Rough figures, taken from calculations and perturbed at random.

What does approximate r2SCAN meta-GGA give for the energy of segregation per defect of a Σ = 3 (111) boundary in iridium with one F_Ir per 2× cell at the site of large free volume? about -1.7 eV.
Property: energy of segregation per defect; system: a Σ5(210) boundary in Ir with co-segregated B (interstitial position 1) and Cl (open substitutional position); approximate r2SCAN meta-GGA value: about -2.12 eV.
If approximate r2SCAN meta-GGA is used for a (10-14) grain boundary in ruthenium where C atoms occupy voids 1 and 3 and O occupies void 2, the resulting energy of segregation per defect is about -1.21 eV.
For a Σ27(115) Co GB with O_i in cavity 1, the energy of segregation per defect expected from approximate LDA (VASP, mesh ang: 32) is about -0.6 eV.
As for a Σ11(113) grain boundary in Rh with B in hole 1 and H in hole 2, the energy of segregation per defect with approximate r2SCAN (Ansatz, on a learned potential's structure, mesh ang: 32) comes out at -0.6 eV.
The approximate LDA (Quantum ESPRESSO, on a learned potential's structure, mesh ang: 32) result for the energy of segregation per defect of a Σ = 3 (111) boundary in iridium with one P_Ir per 3× cell at the site of large free volume is about -0.45 eV.
For the ruthenium (10-15) grain boundary in its second configuration with the tight site vacant, the approximate r2SCAN (VASP, on a learned potential's structure, cutoff ev: 450, mesh ang: 32, semicore: True) energy of segregation per defect is about -1.32 eV.
Entry for a Σ13(320) grain boundary in Mo (second structure) with C atoms at interstitial sites 1 and 2: approximate LDA (Quantum ESPRESSO, on a learned potential's structure) energy of segregation per defect = about -2.06 eV.
